{"compound": "monolayer WSSe (Se side down)/Al (111) interface", "method": "ML-r²SCAN+rVV10", "unrelaxed work of separation W_sep [J m-2]": 0.4}